Estimates, from a fitted model

# ML-estimated bandgap [eV]; ML-estimated Debye temperature [K]; ML-estimated volume per atom [Å³ per atom]; ML-estimated static dielectric constant
Ag3NbS3.91Se0.09: 2.37 182 25.0 5.8
cubic Be<sub>0.9</sub>Zn<sub>0.1</sub>Te (F-43m, no. 216): 2.79 314 22.6 8.3
WB2(GeO2)6: 3.16 318 14.16 9.2
ErInK<sub>2</sub>S<sub>8</sub>Te<sub>2</sub>: 2.06 210 26.6 12.6
B<sub>5</sub>BaKS<sub>9</sub>: 3.05 256 21.6 8.4
Br<sub>6</sub>Ca<sub>7</sub>P<sub>4</sub>Sn: 1.85 260 27.8 11.7
FeO<sub>4</sub>Y<sub>2</sub>: 2.50 447 13.44 14.0
BaH<sub>2</sub>O<sub>8</sub>Se<sub>2</sub>: 4.94 278 13.64 8.0
K4(TiO5)3: 3.32 353 14.54 9.0
BaZrS<sub>2.3</sub>Se<sub>0.7</sub>: 1.60 265 25.7 61
Eu<sub>3</sub>P<sub>2</sub>S<sub>8</sub>: 2.33 248 23.9 9.9
B<sub>3</sub>Ba<sub>6</sub>BiO<sub>12</sub>: 3.46 275 16.45 16.2
BiOCl<sub>0.26</sub>I<sub>0.74</sub>: 1.81 157 23.0 39.7
GeGa4S7 (Pc): 3.27 295 22.0 10.8
RbNaBi8Te13: 0.21 147 34.2 89
BaCuMo<sub>2</sub>O<sub>8</sub>: 2.15 301 14.80 11.1